# Values estimated by a neural network

an ML model of the study of adsorption in HSE06 (starting from r²SCAN's structures) gives the (10-12) surface of WTi2N3 (space group P-3m1) an E<sub>ads</sub>(H) from HSE06 of -0.71 eV. ML-BEEF-vdW, on RPBE's structures predicts that the (111) surface of LuGaSn (space group F-43m) has a BEEF-vdW oxygen adsorption energy E<sub>ads</sub> of -1.74 eV. ML-RPBE gives the (310) surface of Cu3Mo4O12 (space group Im-3) a ΔE<sub>ads</sub>(OH) at the RPBE level of -0.64 eV. ML-DFT-r2SCAN predicts that the (010) face of Li<sub>7</sub>O<sub>3</sub>H<sub>2</sub> (space group Cmmm) has a hydrogen adsorption energy calculated with the r²SCAN functional of 0.34 eV. ML-RPBE predicts that the (100) face of CaRh<sub>4</sub>In<sub>8</sub> (space group I4/mmm) has a RPBE-calculated oxygen adsorption energy ΔE_O* of -0.10 eV. ML-RPBE predicts that the (0001) face of C14 Laves phase HoRe<sub>2</sub> has a RPBE-calculated nitrogen adsorption energy ΔE_N* of -1.24 eV. an ML model of the study of adsorption in HSE06+D4 (starting from r²SCAN's structures) predicts that the (113) surface of Ta6V3Cr3C2 (space group P4/mmm) has an energy of adsorption of oxygen from D4-corrected HSE06 of -3.14 eV. ML-DFT-r2SCAN predicts that the (112) face of SrCu<sub>2</sub>O<sub>4</sub> (space group I4<sub>1</sub>/a) has a H<sub>2</sub>O adsorption energy (r2SCAN) of -1.19 eV. ML-DFT-r2SCAN predicts that the (01-12) face of K<sub>3</sub>Ag<sub>3</sub>Sb<sub>2</sub> (space group R-3m) has an OOH adsorption energy (r2SCAN) of 2.96 eV. ML-RPBE predicts that the (100) face of Cu<sub>2</sub>SnSeS<sub>2</sub> (space group Cmc2<sub>1</sub>) has a RPBE-calculated nitrogen adsorption energy ΔE_N* of 2.44 eV. ML-RPBE gives the (110) surface of MgAu4 (space group I4/m) a RPBE-calculated nitrogen adsorption energy ΔE_N* of 2.18 eV. ML-RPBE gives the (10-10) face of Co<sub>3</sub>Ni (space group P6<sub>3</sub>/mmc) a RPBE-calculated hydrogen adsorption energy ΔE_H* of -0.39 eV. ML-DFT-r2SCAN predicts that the (11-1) face of GaTi<sub>3</sub>O<sub>8</sub> (space group C2/m) has a NH<sub>3</sub> adsorption energy (r2SCAN) of -1.54 eV. ML-RPBE predicts that the (111) face of CoZn<sub>3</sub> (space group Pm-3m) has a RPBE-calculated hydrogen adsorption energy ΔE_H* of -0.17 eV. ML-RPBE predicts that the (110) face of TaPd<sub>8</sub> (space group I4/mmm) has a ΔE<sub>ads</sub>(OH) at the RPBE level of 0.38 eV. an ML model of the study of adsorption in HSE06 (starting from r²SCAN+rVV10's structures) gives the (101) face of PdPt<sub>4</sub>Ag (space group P4/mmm) an E<sub>ads</sub>(H) from HSE06 of -0.72 eV. ML-RPBE predicts that the (001) surface of CuIn3Sb2Te2 (space group P-4m2) has a RPBE-calculated oxygen adsorption energy ΔE_O* of 1.70 eV. ML-RPBE predicts that the (10-1) face of Fe<sub>2</sub>CoZnC (space group C2/m) has a RPBE-calculated carbon adsorption energy ΔE_C* of 1.87 eV. an ML model of the study of adsorption in HSE06+D4 (starting from r²SCAN's structures) gives the (311) surface of Ca2YAg3 (space group Cmmm) a HSE06-D4 adsorption energy of CO of -1.62 eV. ML-RPBE predicts that the (010) surface of YHf4N6 (space group Cmcm) has a RPBE-calculated nitrogen adsorption energy ΔE_N* of 0.10 eV. ML-DFT-r2SCAN gives the (100) face of Fe<sub>11</sub>Sn<sub>8</sub> (space group Pnma) a fluorine adsorption energy calculated with the r²SCAN functional of -0.97 eV. an ML model of the study of adsorption in HSE06+D4 (starting from r²SCAN's structures) gives the (010) surface of CdNd4N6 (space group Cmcm) an energy of adsorption of sulfur from D4-corrected HSE06 of -1.70 eV. ML-RPBE gives the (001) face of LaThO<sub>3</sub> (space group Pnma) a ΔE<sub>ads</sub>(OH) at the RPBE level of -1.94 eV. ML-RPBE predicts that the (010) face of TiGa<sub>2</sub> (space group Cmmm) has a RPBE-calculated hydrogen adsorption energy ΔE_H* of 0.06 eV.